Estimates for ideal, clean interfaces

Ta₂O₅ (111)/Pt (111) interface; ML-predicted r2SCAN+rVV10 (remark: this method failed a lab check: a work of adhesion's change between two substrates); work of separation: 1 J/m^2
P63/mmc TiSe(10-10) on I4/mcm Hf2Si(001); ML-predicted r2SCAN+rVV10; work of separation: 2.7 J/m^2